ML-r2SCAN meta-GGA gives Cr₂FeS₂Se₂ [#12] (remark: without LO-TO splitting) a highest Γ-point phonon frequency of 331 cm-1.
ML-r2SCAN+U+rVV10 predicts that CeI₅Mn [#15] has an estimated VBM–CBM gap of 1.3 eV.
ML-r2SCAN+rVV10 predicts that melt-quenched amorphous 41.5Al₂O₃–21.1Ga₂O₃–37.4ZnO (mol%) (remark: a learned potential made the glass) has a mass density ρm of 4.1 g/cm³.
ML-r2SCAN meta-GGA predicts that crystalline Ta3Al on amorphous ZrO2 (remark: a learned potential made the glass) has a W_sep (unrelaxed) of 3.6 J/m2.